Surrogate-model predictions

indium (001) (I4/mmm) on sodium hydride (100) (Fm-3m); ML-r²SCAN+rVV10 (remark: this method failed a lab check: work of separation); work of separation: 0.42 J/m²
titanium trialuminide (101) (I4/mmm) on indium antimonide (110) (F-43m); ML-r²SCAN+rVV10 (remark: this method failed a lab check: work of separation); work of separation: 1.79 J/m²
TiW (100) (Fd-3m) [bcc (100)] on tantalum nitride (11-20) (P-62m); ML-r²SCAN+rVV10; work of separation: 4.16 J/m²
Im-3m W(110) on Pnma PtSi(100); ML-r²SCAN+rVV10; work of separation: 4.19 J/m²
iridium monosilicide (101) (Pnma) on vanadium (110) (Im-3m); ML-r²SCAN+rVV10; work of separation: 4.87 J/m²
CuAl (10-1) (C2/m) on barium molybdate (001) (I41/a); ML-r²SCAN+rVV10 (remark: this method failed a lab check: work of separation); work of separation: 1.04 J/m²
cadmium selenide (10-10) (P63mc) on RbSmS2 (0001) (R-3m); ML-r²SCAN+rVV10; work of separation: 0.29 J/m²
Zr5Si3 (10-10) (P63/mcm) on niobium gallium carbide (0001) (P63/mmc); ML-r²SCAN+rVV10; work of separation: 4.6 J/m²
gallium (100) (Cmce) on tantalum dioxide (100) (P42/mnm); ML-r²SCAN+rVV10; work of separation: 0.46 J/m²
I4/mmm Th2N2Te(103) on P-3m1 Mg3Sb2(0001); ML-r²SCAN+rVV10; work of separation: 1.12 J/m²
hafnium ditelluride (0001) (P-3m1) on RbLuSe2 (0001) (R-3m); ML-r²SCAN+rVV10 (remark: this method failed a lab check: work of separation); work of separation: 0.4 J/m²
tungsten (111) (Im-3m) on tin monoxide (001) (P4/nmm); ML-r²SCAN+rVV10 (remark: this method failed a lab check: work of separation); work of separation: 1.44 J/m²
Cr(110) on GaN(10−10) (wurtzite structure); ML-r²SCAN+rVV10 (remark: this method failed its lab check); work of separation: 2.98 J/m²
barium iodide (100) (Pnma) on neodymium aluminate (01-12) (R-3c); ML-r²SCAN+rVV10; work of separation: 0.88 J/m²
Pnnm CuSe2(010) on Pm-3m BaZrO3(110); ML-r²SCAN+rVV10 (remark: this method failed a lab check: work of separation); work of separation: 0.48 J/m²
LaCu2 (0001) (P6/mmm) on magnesium stannide (111) (Fm-3m); ML-r²SCAN+rVV10 (remark: this method failed a lab check: work of separation); work of separation: 1.59 J/m²